Neural-network predictions for known or invented materials:

Compound & Symmetry & Method & Hole density of states mass [m_e] \\
\hline
tetragonal Mg$_{2}$Sm$_{2}$GeO$_{7}$ & No. 113 & ML-r2SCAN & 9.9 \\
monoclinic Nb$_{3}$SrO$_{7}$N & No. 8 & ML-r2SCAN & 5.8 \\
rhombohedral InZn$_{3}$PTe$_{3}$ & No. 160 & ML-r2SCAN & 0.99 \\
hexagonal Bi$_{2}$Rb$_{2}$Te$_{2}$SeO & No. 186 & ML-r2SCAN+rVV10 & 3.38 \\
monoclinic AgSr$_{2}$F$_{7}$ & No. 12 & ML-r2SCAN & 13.5 \\
monoclinic C9H16BNS & Cc & ML-r2SCAN+rVV10 & 10.7 \\
triclinic La$_{4}$H$_{7}$P$_{5}$O & No. 2 & ML-r2SCAN+rVV10 & 1.83 \\
triclinic Nb$_{2}$Mg$_{4}$O$_{9}$ & No. 1 & ML-r2SCAN & 7.3 \\
orthorhombic Na$_{2}$K$_{3}$I$_{5}$ & No. 71 & ML-r2SCAN+rVV10 & 3.34 \\
monoclinic B$_{10}$H$_{10}$N$_{6}$O & No. 15 & ML-r2SCAN+rVV10 & 6.5 \\
KTlGa2Cl8 & R-3 & ML-r2SCAN+rVV10 & 11.6 \\
orthorhombic Dy$_{2}$CN$_{3}$Br & No. 65 & ML-r2SCAN+rVV10 & 1.49 \\
orthorhombic In$_{2}$BaTe$_{2}$S$_{2}$ & No. 66 & ML-r2SCAN+rVV10 & 1.63 \\
rhombohedral lanthanum scandate & No. 167 & ML-r2SCAN & 2.74 \\
orthorhombic Sm$_{2}$CdO$_{4}$ & No. 62 & ML-r2SCAN & 4.8 \\
orthorhombic PuMnKTe$_{3}$ & No. 63 & ML-r2SCAN+rVV10 & 3.05 \\
monoclinic PtSr$_{6}$O$_{5}$ & No. 12 & ML-r2SCAN & 8.2 \\
IrSbSe & P213 & ML-r2SCAN & 2.19 \\
trigonal PtNaRbBr$_{6}$ & No. 149 & ML-r2SCAN+rVV10 & 12.3 \\
KSnIO6 & P312 & ML-r2SCAN & 20.3 \\
Sr2Pd2CoO2S2 & P-1 & ML-r2SCAN & 3.68 \\
triclinic C$_{14}$H$_{16}$MgN$_{2}$O$_{12}$ & No. 2 & ML-r2SCAN+rVV10 & 10.0 \\
orthorhombic Y$_{2}$K$_{3}$BO$_{6}$ & No. 19 & ML-r2SCAN & 10.8 \\
triclinic C$_{14}$H$_{16}$FeF$_{2}$O$_{12}$ & No. 2 & ML-r2SCAN+rVV10 & 14.5 \\
rhombohedral PuMnCa$_{2}$O$_{6}$ & No. 148 & ML-r2SCAN+U & 2.81 \\
triclinic Ti$_{2}$Al$_{2}$BiY$_{2}$KO$_{12}$ & No. 1 & ML-r2SCAN & 5.5 \\
tetragonal InNiTeO$_{6}$ & No. 102 & ML-r2SCAN+U & 2.52 \\
SiTiV4O12 & C2 & ML-r2SCAN+U & 6.4 \\
NaBiCoWO6 & P21 & ML-r2SCAN+U & 7.0 \\
RbCeHgTe3 & Cmcm & ML-r2SCAN & 17.2 \\
rhombohedral Ag$_{3}$Na$_{3}$As$_{2}$ & No. 166 & ML-r2SCAN & 1.14 \\
monoclinic Sr$_{2}$Rb$_{2}$P$_{2}$S$_{6}$ & No. 12 & ML-r2SCAN & 4.8 \\